ML-r²SCAN gives CaAcAsH2 (Cmcm) a hole mass of 0.4 m_e. ML-HSEsol predicts that Mg9 S1 Se11 Zn3 (Cc) has a static relative permittivity of 7. ML-r2SCAN+rVV10 predicts that amorphous Ge47Ta30Zr13Ti10 oxide (remark: a learned potential made the glass) has an elastic modulus of 73 GPa. ML-r2SCAN+rVV10 gives Hg6 I5 In3 Sb4 (I-4m2) an average LTC at 300 K excluding isotope scattering, from r2SCAN Boltzmann transport calculations of 0.3 W/m·K. ML-r²SCAN gives La1 Pd6 Th1 (Fddd) an estimated bandgap energy of 0.0 eV. ML-r²SCAN gives the (112) surface of La3Hf2Sc3Ta2O18 (P4/mmm) (from the bulk band edges) a valence band maximum below the vacuum level of 6.1 eV. an ML model of the study of a defect (r2SCAN+rVV10, against HSE06's band edges, with one trapped carrier's self-interaction removed) predicts that Pt on Dy's site in CsDyZnSe3 (Cmcm) (remark: further charges may be stable) has a defect formation energy E_f (EF at midgap, most favorable chemical potentials) of 1.2 eV. an ML model of a dielectric-dependent hybrid with spin–orbit coupling predicts that the KxNa1−xTaO3 (x = 0.5)/Sr0.5Pb0.5Sn0.5Ti0.5O3 heterojunction on SrSnO3(001) (remark: this method failed a lab check) has a conduction band offset (Sr0.5Pb0.5Sn0.5Ti0.5O3 relative to K0.5Na0.5TaO3) of 0.8 eV. ML-r2SCAN+rVV10 with HSE06 band edges gives R-3m BaNiF6 (10-10)/Pm-3m Na3OCl (100) a valence band offset (BaNiF6 relative to Na3OCl) of -2.8 eV. ML-r²SCAN predicts that the (001) surface of NiLaMgAsO6 (Pc) has a specific surface energy of 1.3 J m-2. ML-r²SCAN predicts that Ca1 N10 Si7 (012) (Pc) has a valence band maximum below the vacuum level of 5.1 eV. ML-HSE06 with spin–orbit coupling gives AlSb/In0.25Al0.5625Ga0.1875As on Hg0.125Mg0.875Se(001) (remark: this method failed a lab check) a conduction band offset (In0.25Al0.5625Ga0.1875As relative to AlSb) of -0.3 eV.